Estimated by a model fitted to DFT

Task: estimate the ML-estimated HSE06 result for Sn substituting for Si and one O atom in place of a host Si atom on neighbouring sites in Si2N2O (Cmc21) (remark: shallow levels aren't counted).
Answer: (0/-1) level measured from the valence band maximum 3.87 eV

Task: estimate the ML-predicted HSE06 result for one Na atom in place of a host Ga atom next to substitutional Nb on the Ga site in zinc-blende GaP (F-43m).
Answer: binding energy (positive if they attract) (Fermi level at the valence band's top) 0.77 eV

Task: estimate the estimated r2SCAN result for Fe(i), q = +2 in TiO2 (I41/amd) (anatase).
Answer: migration energy 0.82 eV

Q: What does ML-HSE06 give for Y occupying one Ga site paired with Cl on the N sublattice at nearest-neighbour distance in wurtzite GaN (P63mc) (remark: shallow levels aren't counted)?
A: The +2/0 thermodynamic level (from VBM) is 3.04 eV.

Task: estimate the ML-HSE06 result for Ga in place of one Al atom paired with a Mo atom occupying an Al site in α-Al2O3.
Answer: energy lowering upon pairing, Ga_Al(0) + Mo_Al(+2) → Ga_Al–Mo_Al(+2) 0 eV

Q: What does ML-HSE06 give for Lu substituting for Zn beside Cu in place of one Zn atom in wurtzite ZnO (P63mc) (remark: shallow levels aren't counted)?
A: The +1/0 level, VBM-referenced is 2.23 eV.

Task: estimate the ML-HSE06 result for a complex of O on the C site and interstitial C in C (Fd-3m) (remark: shallow levels aren't counted).
Answer: thermodynamic charge transition level (0/-1) from the valence band 3.72 eV

Task: estimate the ML-predicted HSE06 result for Se on O's site next to interstitial Li in monoclinic HfO2 (P21/c).
Answer: charge-conserving binding energy for Se_O(+2) + Li_i(+1) → Se_O–Li_i(+3) -0.17 eV

Q: What does estimated HSE06 give for the 1NN complex of substitutional Ag on the Ga site with F at a site normally held by As in zinc-blende GaAs (F-43m) (remark: shallow levels aren't counted)?
A: The energy of the +1/0 transition above the valence band top is 0.01 eV.

Q: What does surrogate HSE06 give for Sb in place of one In atom beside F at a P site in zinc-blende InP (F-43m) (remark: shallow levels aren't counted)?
A: The ε(+1/0) − E_V is 1.14 eV.

Q: What does ML-r2SCAN give for In migration by the vacancy mechanism in NiSi2 (Fm-3m) (fluorite-type, on Si's site, paired with a vacancy of Si)?
A: The diffusion barrier is 2.18 eV.

Task: estimate the ML-HSE06 result for C on N's site next to Se on N's site in wurtzite AlN (P63mc) (remark: shallow levels aren't counted).
Answer: +3/+2 ionization level above the VBM 0.09 eV

Task: estimate the ML-predicted HSE06 result for Sc replacing a La atom beside N replacing an O atom in rhombohedral LaAlO3.
Answer: binding energy (Fermi level at the conduction band's bottom) 0.14 eV

Task: estimate the surrogate HSE06 result for the nearest-neighbour pair of a vacancy left by a missing Hf atom and an interstitial Be atom in hafnon, HfSiO4.
Answer: binding energy (positive if they attract) (v_Hf(-4) + Be_i(+2) → v_Hf–Be_i(-2)) 4.95 eV

Task: estimate the surrogate HSE06 result for the nearest-neighbour pair of one B atom in place of a host Ge atom and Re on the Ge sublattice in zinc-blende SiGe (an ordered alloy).
Answer: energy lowering upon pairing, B_Ge(-1) + Re_Ge(+1) → B_Ge–Re_Ge(0) 0.31 eV

Q: What does ML-predicted HSE06 give for an extra, interstitial Mn atom beside Ti on the Zr site in monoclinic ZrO2 (P21/c)?
A: The equilibrium binding energy at the conduction band's bottom is 0.14 eV.